Approximate values: calculated results with some random noise added.

The hole barrier from the lower sheet into the upper that approximate r2SCAN+rVV10 with HSE06 band edges assigns to the 2D heterostructure Cu2WS4/antimonene (remark: this method failed a lab check: barrier for holes) is about 1.6 eV.
Our approximate r2SCAN+rVV10 with HSE06 band edges estimate of the hole barrier from the lower sheet into the upper for PtSeS on MoTeSe (remark: this method failed a lab check: barrier for holes) is about 0.5 eV.
The hole barrier from the lower sheet into the upper obtained with approximate r2SCAN+rVV10 with HSE06 band edges for the 2D heterostructure W0.5Mo0.5Te2/MoSTe (remark: this method failed a lab check: barrier for holes) is about -0.04 eV.
For PbI2 on PtSe2 (remark: this method failed a lab check: barrier for holes), we find the approximate r2SCAN+rVV10 with HSE06 band edges hole barrier from the lower sheet into the upper to be 1.03 eV.
This section concerns BiTeCl on SnS2 (remark: this method failed a lab check: barrier for holes), whose hole barrier from the lower sheet into the upper in approximate r2SCAN+rVV10 with HSE06 band edges is -0.42 eV.
